Surrogate-model predictions (not first-principles results).

ScCaMo (space group P4/nmm, tetragonal) / ML-DFT (r2SCAN) / lateral contraction ratio ν: 0.25